Properties predicted by machine learning for real and hypothetical materials

Within ML-HSE, NbYSi2 (Pmn21, orthorhombic) is found to have an estimated band gap of 0.00 eV.
Within ML-HSE, Rb2RaSnTe4 (P212121, orthorhombic) is found to have an estimated band gap of 1.85 eV.
Ba3YIn2O8 (C2/m, monoclinic) was studied in ML-HSE, where its estimated band gap equals 1.26 eV.
Within ML-HSE, LiCdPdPbF10 (P-1, triclinic) is found to have an estimated band gap of 2.69 eV.
LaCr2BiW4O16 (P1, triclinic) was studied in ML-GW (G₀W₀@r²SCAN), where its estimated band gap equals 1.51 eV.
Within ML-HSE, ordered Na0.5Li0.5Br0.5Cl0.5 (R3m, rhombohedral) is found to have an estimated band gap of 5.93 eV.
Ag2AlBO4 (I-4, tetragonal) was studied in ML-HSE, where its estimated band gap equals 2.46 eV.
Within ML-HSE, Ti4SnPbO12 (P42/mnm) is found to have an estimated band gap of 2.93 eV.
Within ML-HSE, Pb3Ge2Se6 (R-3c) is found to have an estimated band gap of 1.51 eV.
Within ML-HSE, K2SbB3O8 (P21/c, monoclinic) is found to have an estimated band gap of 5.60 eV.
CdLa2O4 (P21/c, monoclinic) was studied in ML-DD-RSH-CAM with spin-orbit coupling, where its estimated band gap equals 4.97 eV.
Within ML-HSE, RbNa2TlP4Pt2 (Cmcm, orthorhombic) is found to have an estimated band gap of 0.24 eV.
Within ML-HSE, Ba3Ge2As4 (P21/c, monoclinic) is found to have an estimated band gap of 1.24 eV.
barium bromate (Pa-3, cubic) was studied in ML-HSE, where its estimated band gap equals 6.05 eV.
TbSbS4 (I41/a, tetragonal) was studied in ML-HSE (remark: 4f levels left out), where its estimated band gap equals 1.53 eV.
barium zirconium sulfide (Pnma, orthorhombic) was studied in ML-GW (G₀W₀@r²SCAN), where its estimated band gap equals 2.00 eV.
Mg2PSe3Br (P-3m1) was studied in ML-HSE, where its estimated band gap equals 2.16 eV.
Within ML-HSE06+D3, PtSi2S6 (P-31m) is found to have an estimated band gap of 2.03 eV.
Within ML-DD-r²SCANH, Ba2Al6O11 (C2/m, monoclinic) is found to have an estimated band gap of 7.65 eV.
Within ML-HSE, Mn3RhS6 (R-3) is found to have an estimated band gap of 0.00 eV.
Be6Ga2C3 (Immm) was studied in ML-HSE, where its estimated band gap equals 0.00 eV.
Cu3RuF8 (P21, monoclinic) was studied in ML-HSE, where its estimated band gap equals 0.34 eV.
Ca2Ag2Si3 (Cmcm, orthorhombic) was studied in ML-HSE, where its estimated band gap equals 0.00 eV.
SrPb15Se16 (Im-3m, cubic) was studied in ML-HSE, where its estimated band gap equals 0.83 eV.
Within ML-HSE, magnesium chloride (P42/nmc, tetragonal) is found to have an estimated band gap of 6.56 eV.
Within ML-HSE, CaMo2O5 (Pnma) is found to have an estimated band gap of 1.46 eV.
Within ML-DD-RSH-CAM, Cs2NaCeMnCl9 (Pnma, orthorhombic) is found to have an estimated band gap of 3.75 eV.
Ra2PbTiO6 (Fm-3m, cubic) was studied in ML-HSE, where its estimated band gap equals 2.52 eV.
HgMnInS4 (Imma, orthorhombic) was studied in ML-HSE, where its estimated band gap equals 0.00 eV.
La2MgIn2 (P4/mbm, tetragonal) was studied in ML-HSE, where its estimated band gap equals 0.00 eV.
Rb2AlHF4 (R3m, rhombohedral) was studied in ML-HSE, where its estimated band gap equals 7.15 eV.
Within ML-HSE, Sc2AlTe (Cmcm) is found to have an estimated band gap of 0.00 eV.